Estimates for ideal, clean interfaces

{"formula": "radium(110)/Ti₃O(0001) stack", "xc": "ML-predicted r2SCAN+rVV10", "ideal work of separation (W_sep) [J/m2]": 1.63}
{"formula": "niobium diarsenide (101̄)/dysprosium dihydride (111) stack", "xc": "ML-predicted r2SCAN+rVV10", "ideal work of separation (W_sep) [J/m2]": 1.71}
{"formula": "Fd-3m SrPd2(111) on R-3 MgPdF6(0001)", "xc": "ML-predicted r2SCAN+rVV10", "remark": "this method failed a lab check: work of separation", "ideal work of separation (W_sep) [J/m2]": 3.6}
{"formula": "Hf₅Ge₃(101̄0)/bismuth metasilicate (110) stack", "xc": "ML-predicted r2SCAN+rVV10", "remark": "this method failed a lab check: work of separation", "ideal work of separation (W_sep) [J/m2]": 3.36}